None of the values below was calculated or measured; each is a machine-learned estimate of what the named method would yield. Some random noise has been added.

The value we adopt for the ML-r²SCAN segregation energy per dopant atom of Ga substituting for Si at the interface of PdSi (MnP type) on Si(110) (remark: an idealized interface) is about -0.69 eV.
The ML-r²SCAN+rVV10 prediction for the impurity-modified work of separation of a film of In(101) on 4H-structured SiC(112̄0) with an amount of F equivalent to 1.08 ML at the interface (remark: this method failed its lab check) is 2.2 J/m^2.
For the In(101)-on-Al-terminated Ti₂AlN(0001) interface carrying B at a coverage of 0.29 ML (remark: not checked against measurements), ML-r²SCAN gives the impurity-modified work of separation as 0.8 J/m^2.
The table lists the ML-r²SCAN+rVV10 relaxed work of separation (impurity left on the energetically preferred surface) for C-terminated WC(0001) coated with Cu(001), with 3.9 atoms/nm² of Cl at the boundary (remark: this method has passed no lab check, and failed one on pairs that react) as about 2.0 J/m^2.
Result for Cd on Ge's site next to Ta on Ge's site in diamond-cubic Ge (Fd-3m), ML-HSE06 level, E<sub>bind</sub> (positive if bound) for neutral pair from neutral constituents: 1.1 eV.
We report the ML-HSE06 interstitial binding energy (relative to the existing neutral cluster and a distant neutral interstitial, positive if bound) for an interstitial Co atom bound to a vacancy with four Te on neighbouring lattice sites in diamond cubic Si as about 0.9 eV.
The ML-r²SCAN prediction for the interfacial segregation energy of Cu at an interstitial site placed at the NbAl₃ (D022)-on-Si(001) interface (remark: an idealized interface) is -1.2 eV.
The entry for a film of Sn(100) on ZnWO₄(010) with O at 12.0 atoms per nm² at the interface (remark: not checked against measurements) records the ML-r²SCAN separation energy per unit area (after relaxation, impurity kept on the side that minimizes the energy) as 0.18 J/m^2.
Going by ML-HSE06, the binding energy Eb (neutral defects, positive if bound) for Ge-site W adjacent to Si-site In (W_{Ge}–In_{Si}) in zinc-blende Si0.5Ge0.5 (atomically ordered alloy) should be 0.7 eV.
In the case of the (P_{La}–Si_{O}) defect complex in rhombohedral perovskite lanthanum aluminate, the pair binding energy (neutral pair from neutral constituents, positive means attraction) from ML-HSE06 is 6.11 eV.
Density functional theory with ML-r²SCAN puts the segregation energy (final minus initial energy as the dopant leaves the semiconductor interior for the best interface site) for one Mn atom in an interstitial position at the junction of ErSb (rock salt) and Si(110) (remark: an idealized interface) at about -1.7 eV.
What does ML-HSE06 give for the pairing energy for neutral defects (isolated defects minus complex) of a vacancy of As next to C on As's site in cubic BAs (F-43m)? 0.8 eV.
